Estimates, from a fitted model

compound | ML-estimated thermal conductivity [W/(m K)]
Ta2Y2O7Br2 (C2/m, no. 12) 2.28
Ca2.958Zn0.003B0.0495Fe0.0495Al1.94Si3O12 (Ia-3d, no. 230) 6.9
Sc1.3Yb0.7Si2O7 5.1
Ir2LaNaS6 2.27
Zn0.77Mg0.23Se 4.77
Eu5Nd4HO13 3.09
K0.95Rb0.05F 4.07
Nb0.99Ta0.01BiO4 1.45